Machine-learning estimates, not calculations

According to surrogate HSE06, vacancy-mediated sulfur diffusion in SiC (P63mc) (4H, on C's site, paired with a vacancy of C, charge -2) has a rate-limiting migration barrier of 3.96 eV.